Machine-learning estimates for known or invented materials

Task: estimate the ML-r2SCAN+rVV10 shifted to the HSE06 gap result for C12H17IO3 (P21).
Answer: onset of direct absorption at 10 per μm 5.31 eV

Q: What does ML-r2SCAN meta-GGA give for ScPd9Ga2 (P4/mmm)?
A: The width of hyperbolic range is 0.000 eV.